# Output of a DFT surrogate

According to ML-HSE06, Ta<sub>9</sub>Ti<sub>9</sub>ZnS<sub>17</sub> [Imm2] has a predicted band gap of 0.00 eV.
At the ML-DD-RSH-CAM level, Sc<sub>Mg</sub> in ordered CaMgGe<sub>0.5</sub>Si<sub>0.5</sub> [P4mm] (remark: further charges may be stable) shows a (-/0) CTL above the VBM of 0.56 eV.